Neither calculated nor measured, every value below is a machine-learned model's estimate of what the named method would find. Some random noise has been added.

For the pair binding energy for neutral pair from neutral constituents (positive = bound) for a Mn–Al defect pair (Mn_Si–Alᵢ) in Si-I, the ML-HSE06 value is 2.5 eV.
For a system consisting of a pair made of a Ru-for-Ge substitution and a Ni-for-Ge substitution in zinc-blende Si0.5Ge0.5 (F-43m, no. 216, an ordered alloy), the ML-HSE06 binding energy of the complex (> 0 is attractive) for neutral pair from neutral constituents is about 0.5 eV.
Based on ML-HSE06, the complex binding energy (energy released on pairing) for neutral defects for a complex of an interstitial lithium atom and a beryllium substitutional in diamond-cubic germanium is estimated at about 1.26 eV.
Using ML-HSE06, we find that the binding energy E$_{b}$ for neutral pair from neutral constituents (energy cost of separating the pair) for the (S$_\text{i}$–Ga$_\text{Ge}$) defect complex in germanium is 0.5 eV.
Q: What is the ML-HSE06 total neutral-cluster binding energy for a single SbMgV defect in elemental silicon-I? A: 4.43 eV.
The ML-HSE06 functional places the pair binding energy (neutral pair from neutral constituents, positive if bound) for strontium on a lattice site complexed with iron on a lattice site in Ge at 1.7 eV.
